Calculated results with some random noise added

At the approximate HSE06 level, the N_Si-Sn_Si complex in diamond cubic Si [Fd-3m] shows a ε(0/-1) referenced to the valence band edge of 1.03 eV.
According to approximate HSE06, N substituting for O with one Y atom in place of a host Hf atom as its nearest neighbour in HfSiO4 [I41/amd] (remark: N_O–Y_Hf(+4) may not be converged; the host may rearrange around N_O–Y_Hf(+1); the host may rearrange around N_O–Y_Hf(+4)) has a transition level above valence band (+4/+1) of 0.8 eV.
According to approximate HSE06, the nearest-neighbour configuration of substitutional Nb on the Zr site and Sr at a site normally held by Zr in monoclinic ZrO2 (remark: the host may rearrange around Nb_Zr–Sr_Zr(+2); a lower state of Nb_Zr–Sr_Zr(+2) may be missing; the host may rearrange around Nb_Zr–Sr_Zr(+1)) has a transition level for +2/+1 relative to the VBM of 0.35 eV.
At the approximate HSE06 level, the nearest-neighbour pair of Zn at a site normally held by Al and the C-on-Al substitution in α-Al2O3 (remark: C_Al–Zn_Al(-3) has rearranged away from the named sites; the host may rearrange around C_Al–Zn_Al(-3); C_Al–Zn_Al(-6) has rearranged away from the named sites; the host may rearrange around C_Al–Zn_Al(-6); C_Al–Zn_Al(-6) may not be converged) shows a thermodynamic -3/-6 level above the valence band of 6.53 eV.
At the approximate HSE06 level, a vacant O site adjacent to La occupying one Hf site in polar orthorhombic HfO2 shows a transition level above valence band (+1/0) of 3.69 eV.